SrHfZrVW4C8 in P4mm / ML-DFT (r2SCAN) / B<sub>0</sub>: 239 GPa
(110)-oriented KCa<sub>3</sub>Ta<sub>4</sub> surface in Cmmm / ML-r2SCAN+rVV10 / workfunction: 2.60 eV
MgCdGa<sub>8</sub>As<sub>4</sub>P<sub>4</sub>Se<sub>2</sub> in C2, arsenic-site vacancy / ML-DD-RSH-CAM (remark: further charges may be stable) / E(+/0) - E<sub>VBM</sub>: 1.05 eV
BiTaO4 in Pnna, Mg on Bi's site / an ML model of the study of a defect (r2SCAN, against HSE06's band edges) (remark: further charges may be stable) / energy of formation of the defect with the Fermi energy at the gap centre, in the growth limit that favours it: 1.05 eV
Mn<sub>4</sub>GeSe<sub>8</sub> in Im-3m, neutral germanium-site vacancy, Ge-rich / ML-DFT (r2SCAN) / formation enthalpy: 1.00 eV
Ga-jadeite (NaGaSi<sub>2</sub>O<sub>6</sub>) / ML-DFT (r2SCAN) / electron effective mass m*: 0.44 m_0
P6<sub>3</sub>/mmc VP(10-10) contact on P2<sub>1</sub>/c La<sub>2</sub>Si<sub>2</sub>O<sub>7</sub>(011) / ML-r2SCAN+rVV10 with HSE06 band edges (remark: this method failed a lab check) / electron Schottky barrier: 4.88 eV
crystalline Ru<sub>3</sub>Ti/a-HfO<sub>2</sub>, with 4.5 O/nm² at the interface / ML-DFT (r2SCAN) (remark: a learned potential made the glass; this method failed a lab check) / effective workfunction Φ<sub>eff</sub>: 4.51 eV
omega-phase titanium, copper dissolved at low concentration / ML-DFT (r2SCAN) / ΔH<sub>sol</sub> (elemental solute reference): 0.43 eV
Sr<sub>2</sub>ZnTi<sub>3</sub>O<sub>9</sub> in Fmm2 / ML-DFT (r2SCAN) / electron effective mass m*: 1.13 m_0
P-6m2 InSe(0001)/R-3m La<sub>2</sub>GeI<sub>2</sub>(0001) heterojunction / ML-r2SCAN+rVV10 with HSE06 band edges / valence-band edge of InSe above that of La<sub>2</sub>GeI<sub>2</sub>: -0.41 eV
NbPaCN in Pmm2 / ML-DFT (r2SCAN) / intraband plasma energy at the r2SCAN level: 4.42 eV
amorphous Zr59Fe41 oxynitride with 55% N / ML-r2SCAN+rVV10 (remark: a learned potential made the glass) / modulus of elasticity: 139 GPa
Ir(001) deposited on scheelite-structured SrMoO<sub>4</sub>(001) / ML-r2SCAN+rVV10 with HSE06 band edges / electron Schottky barrier: 1.40 eV
La3Al4Co9Ag3 in R3m / ML-DFT (r2SCAN) / B<sub>0</sub>: 96 GPa
(001)-oriented Pd<sub>2</sub>SnSb surface in Pmma / ML-DFT (r2SCAN) / surface energy per unit area: 0.72 J/m^2
Ba<sub>5</sub>Ca<sub>2</sub>Zn in Pbam / ML-DFT (r2SCAN) / ΔE<sub>f</sub>: -0.01 eV atom⁻¹
ditantalum pentoxide in I4/m / ML-DFT (r2SCAN) / ΔE<sub>f</sub>: -3.05 eV atom⁻¹
amorphous (HfO<sub>2</sub>)<sub>0.731</sub>(SiO<sub>2</sub>)<sub>0.194</sub>(Sc<sub>2</sub>O<sub>3</sub>)<sub>0.054</sub>(Al<sub>2</sub>O<sub>3</sub>)<sub>0.022</sub> / ML-r2SCAN+rVV10 (remark: a learned potential made the glass) / gravimetric density: 7.49 g/cm3
junction between In<sub>0.125</sub>Al<sub>0.5625</sub>Ga<sub>0.3125</sub>Sb and In<sub>0.625</sub>Al<sub>0.1875</sub>Ga<sub>0.1875</sub>As<sub>0.75</sub>Sb<sub>0.25</sub> on InP(001) / ML-HSE06 + spin-orbit coupling (remark: this method failed a lab check) / conduction-band edge of In<sub>0.625</sub>Al<sub>0.1875</sub>Ga<sub>0.1875</sub>As<sub>0.75</sub>Sb<sub>0.25</sub> above that of In<sub>0.125</sub>Al<sub>0.5625</sub>Ga<sub>0.3125</sub>Sb: -0.70 eV
Sr<sub>3</sub>Ti<sub>2</sub>O<sub>7</sub> in I4/mmm, promethium incorporated on the strontium sublattice / ML-hybrid DFT (HSE06) (remark: further charges may be stable; 4f levels left out) / E(+/0) - E<sub>VBM</sub>: 3.51 eV
amorphous Ga<sub>14</sub>Ge<sub>46</sub>Se<sub>9</sub>S<sub>31</sub> / an ML model of a learned potential / specific mass: 4.12 g/cm3
(110)-oriented SnTiO<sub>3</sub> surface in I4/m, from the bulk band edges / ML-DFT (r2SCAN) / ionization potential: 5.13 eV
HoNbO<sub>3</sub> in Pma2, at 300 K / ML-r2SCAN+U / isotope-pure lattice thermal conductivity (LTC): 13.8 W/(m·K)
MgZnTe<sub>2</sub> in Cm, tellurium-on-zinc antisite defect / ML-r2SCAN+rVV10 with HSE06 band edges (remark: further charges may be stable) / E(+/0) - E<sub>VBM</sub>: 0.62 eV
(101)-oriented Zr<sub>4</sub>CoGa surface in P4/mcc / ML-r2SCAN+rVV10 / workfunction: 3.65 eV
CsRbCa<sub>2</sub>P<sub>2</sub> in P4mm / ML-r2SCAN+rVV10 / electron effective mass m*: 0.36 m_0
CuCd<sub>2</sub>GaTe<sub>4</sub> in I-42m / ML-r2SCAN+rVV10 / predicted band gap: 0.79 eV
In0.3125Ga0.6875As/Al0.625Ga0.375As0.5Sb0.5 on InP(001) / ML-HSE06 + spin-orbit coupling (remark: this method failed a lab check) / conduction-band edge of Al<sub>0.625</sub>Ga<sub>0.375</sub>As<sub>0.5</sub>Sb<sub>0.5</sub> above that of In<sub>0.3125</sub>Ga<sub>0.6875</sub>As: 0.99 eV
bilayer CaNI / ML-r2SCAN+rVV10 (remark: this method failed a lab check) / energy per unit area required to separate the layers: 0.221 J/m^2
AgIn<sub>8</sub>Al<sub>7</sub>O<sub>24</sub> in P-6m2, fluorine incorporated on the oxygen sublattice, in the growth that favours it most / ML-r2SCAN with HSE06 band edges (remark: further charges may be stable) / midgap formation energy: -0.17 eV
MgZn2Cu3Mo6O24 in P1 / ML-DFT (r2SCAN) / B<sub>0</sub>: 64 GPa